Approximate values from a learned model for possibly hypothetical materials (not first-principles results):

With ML-hybrid DFT (HSE06), we obtain for Hg2Ga2S3O4 (Cmce) a reflectance below the gap of 0.14.
With ML-hybrid DFT (HSE06), we obtain for Ti3Ba4S10 (P1) a reflectance below the gap of 0.20.
Calculations on Al4Rb6B3H27 (Ima2) with ML-DFT (r2SCAN) yield a reflectance below the gap of 0.058.
Calculations on Ga3SrTe2Se3 (F222) with ML-hybrid DFT (HSE06) yield a reflectance below the gap of 0.20.
Calculations on ThPN (C2/m) with ML-DFT (r2SCAN) yield a reflectance below the gap of 0.29.
With ML-DFT (r2SCAN), we obtain for Fr2KScF6 (Fm-3m) a reflectance below the gap of 0.042.
With ML-hybrid DFT (HSE06), we obtain for BaMnNb2O8 (R-3) a reflectance below the gap of 0.12.
Calculations on FeCdSbSe (I-42m) with ML-r2SCAN and r2SCAN+rVV10 yield a reflectance below the gap of 0.34.
With ML-hybrid DFT (HSE06), we obtain for Rb3Sc(BrO3)6 (P-1) a reflectance below the gap of 0.065.
Calculations on Al6Ba4O13 (I-43m) with ML-hybrid DFT (HSE06) yield a reflectance below the gap of 0.055.
Calculations on strontium chlorate (Sr(ClO3)2) (Fdd2) with ML-DFT (r2SCAN) yield a reflectance below the gap of 0.052.
Calculations on SnNiGa2O6 (R3) with ML-hybrid DFT (HSE06) yield a reflectance below the gap of 0.11.
Calculations on In3Zn4Al3SO12 (P-1) with ML-hybrid DFT (HSE06) yield a reflectance below the gap of 0.09.
Calculations on Ra2SbCuSe5 (Pnma) with ML-hybrid DFT (HSE06) yield a reflectance below the gap of 0.23.
Calculations on Tl2TaRbSe4 (R-3) with ML-DFT (r2SCAN) yield a reflectance below the gap of 0.17.
With ML-hybrid DFT (HSE06), we obtain for YSeCl (Pnma) a reflectance below the gap of 0.13.
With ML-r2SCAN and r2SCAN+rVV10, we obtain for LaMg2MnP3 (P63/mmc) a reflectance below the gap of 0.27.
With ML-DFT (r2SCAN), we obtain for Ca2LaO6V (Cm) a reflectance below the gap of 0.09.
With ML-r2SCAN+U and PBEsol+U, we obtain for UTe3O10 (P-1) a reflectance below the gap of 0.15.
Calculations on TiMg2Cs2SiCl6F6 (P-1) with ML-hybrid DFT (HSE06) yield a reflectance below the gap of 0.046.
With ML-hybrid DFT (HSE06), we obtain for NaHf2P3O12 (R-3) a reflectance below the gap of 0.056.
Calculations on Co4Au3LaO12 (Im-3) with ML-r2SCAN+U yield a reflectance below the gap of 0.24.
Calculations on Hg2SnCu2Ba2Te7 (Fdd2) with ML-DFT (r2SCAN) yield a reflectance below the gap of 0.29.
Calculations on CsB3O5 (Imm2) with ML-DFT (r2SCAN) yield a reflectance below the gap of 0.053.
With ML-hybrid DFT (HSE06), we obtain for TiCe2O5 (I-4) a reflectance below the gap of 0.12.
Calculations on Ba2CoTaO6 (P63/mmc) with ML-DFT (r2SCAN) yield a reflectance below the gap of 0.15.
Calculations on WYN3 (C2/c) with ML-DFT (r2SCAN) yield a reflectance below the gap of 0.19.
With ML-DFT (r2SCAN), we obtain for CdAl4P4S (P21/c) a reflectance below the gap of 0.20.
Calculations on Si2Se3S (Pm) with ML-r2SCAN and r2SCAN+rVV10 yield a reflectance below the gap of 0.14.
With ML-hybrid DFT (HSE06), we obtain for AlCo2LaO5 (P3c1) a reflectance below the gap of 0.11.
With ML-hybrid DFT (HSE06), we obtain for cesium zinc borate fluoride (CsZn2(BO3)F2) (R32) a reflectance below the gap of 0.042.
Calculations on HfCuKF7 (P3) with ML-hybrid DFT (HSE06) yield a reflectance below the gap of 0.038.